Machine-learning estimates, not calculations

MgSiAs2(001) on In4Se3(010) | ML-predicted r2SCAN+rVV10 | work of separation: 0.56 J/m²
P42/mnm TaO2(100) on Pm-3m RbGeI3(110) | ML-predicted r2SCAN+rVV10 (remark: this method failed a lab check: work of separation) | work of separation: 0.39 J/m²